Surrogate-model predictions

surrogate r2SCAN+rVV10 run on Al(110) [Fm-3m]/Ca(110) [Fm-3m] interface finished: work of separation per unit area = 1.74 J/m^2
surrogate r2SCAN+rVV10 run on AlGaN2(100) [Pmc2_1] [wurtzite (11-20)]/Si3Ge(112) [P-4m2] [diamond structure (110)] interface finished: work of separation per unit area = 2.35 J/m^2